Values estimated by a neural network for materials that may not exist (not first-principles results)

Q: What does ML-r2SCAN give for AuSn2As3 [Cc]?
A: The density of states at the Fermi level is 0.0678 per eV per atom.

Q: What does ML-r2SCAN give for monoclinic AlAu2Pd8 [C2/m]?
A: The density of states at the Fermi level is 0.80 per eV per atom.

Task: estimate the ML-r2SCAN result for Cu3BaSe4 [I-42m].
Answer: density of states at the Fermi level 0.550 per eV per atom

Task: estimate the ML-r2SCAN result for monoclinic In2Ni3Pt2Sr6Zn21 [P21/m].
Answer: density of states at the Fermi level 0.425 per eV per atom